Predictions of a model fitted to DFT for materials that may not exist (not calculations).

ML-DFT (r2SCAN) run on AgLiNa2Te2 [Ibam] finished: hole mass (along c) = 0.6 m_e
ML-r2SCAN+rVV10 run on Rb4As2Se5 [Cm] finished: hole mass (along c) = 3 m_e